{"compound": "I4/mmm SrO2(001) covered by P63/mmc BN(0001)", "method": "ML-r2SCAN+rVV10 with HSE06 band edges", "valence band offset ΔE_v (positive if lower in SrO2) [eV]": -0.59}
{"compound": "Pna21 ZnGeN2(010) on P-3m1 Ba5Ta4O15(0001)", "method": "ML-r2SCAN+rVV10 with HSE06 band edges", "valence band offset ΔE_v (positive if lower in Ba5Ta4O15) [eV]": 1.63}
{"compound": "C2/m Ga2O3(100) covered by Fddd RuAl2(001)", "method": "ML-r2SCAN+rVV10 with HSE06 band edges", "valence band offset ΔE_v (positive if lower in Ga2O3) [eV]": 4.23}
{"compound": "P63mc ZnO(0001)A covered by P-3m1 Mg3Sb2(0001)", "method": "ML-r2SCAN+rVV10 with HSE06 band edges", "valence band offset ΔE_v (positive if lower in ZnO) [eV]": 2.48}
{"compound": "I-42d CuInS2(101) covered by P-3m1 Hf2N2S(01-11)", "method": "ML-r2SCAN+rVV10 with HSE06 band edges", "valence band offset ΔE_v (positive if lower in CuInS2) [eV]": -0.12}
{"compound": "Pnma WO3(100) covered by P-4m2 AlGaAs2(112) [zincblende (110)]", "method": "ML-r2SCAN+rVV10 with HSE06 band edges", "valence band offset ΔE_v (positive if lower in WO3) [eV]": 2.87}
{"compound": "Fddd InOF(101) covered by Fd-3m Ge(100)", "method": "ML-r2SCAN+rVV10 with HSE06 band edges", "valence band offset ΔE_v (positive if lower in InOF) [eV]": 3.42}
{"compound": "I-42d CuBS2(110) covered by R-3m B6P(0001)", "method": "ML-r2SCAN+rVV10 with HSE06 band edges", "valence band offset ΔE_v (positive if lower in CuBS2) [eV]": -0.61}
{"compound": "P31c Si3N4(10-10) covered by Pm-3m PbTiO3(110)", "method": "ML-r2SCAN+rVV10 with HSE06 band edges", "valence band offset ΔE_v (positive if lower in Si3N4) [eV]": -0.93}
{"compound": "I4/mcm AgAuF4(112) on I-4 InPS4(100)", "method": "ML-r2SCAN+rVV10 with HSE06 band edges", "valence band offset ΔE_v (positive if lower in InPS4) [eV]": -0.60}
{"compound": "Fd-3m Ge(110) covered by C2/m PaOBr3(001)", "method": "ML-r2SCAN+rVV10 with HSE06 band edges", "valence band offset ΔE_v (positive if lower in Ge) [eV]": -2.47}
{"compound": "I4/mmm BaO2(001) on Pmc21 AlInN2(010) [wurtzite (10-10)], fit 3", "method": "ML-r2SCAN+rVV10 with HSE06 band edges", "valence band offset ΔE_v (positive if lower in AlInN2) [eV]": -0.65}
{"compound": "P-3m1 CaCd2P2(10-11) covered by Fm-3m NaF(100)", "method": "ML-r2SCAN+rVV10 with HSE06 band edges", "valence band offset ΔE_v (positive if lower in CaCd2P2) [eV]": -5.47}
{"compound": "Pm-3m LaAlO3(110) covered by R-3m NaYS2(10-14)", "method": "ML-r2SCAN+rVV10 with HSE06 band edges", "valence band offset ΔE_v (positive if lower in LaAlO3) [eV]": 1.84}
{"compound": "I-43m Ca4Al6O13(100) on F-43m BAs(100)", "method": "ML-r2SCAN+rVV10 with HSE06 band edges", "valence band offset ΔE_v (positive if lower in BAs) [eV]": -3.62}
{"compound": "Cmc21 ZrGeTe4(010) covered by Immm CsS(101)", "method": "ML-r2SCAN+rVV10 with HSE06 band edges", "valence band offset ΔE_v (positive if lower in ZrGeTe4) [eV]": -0.23}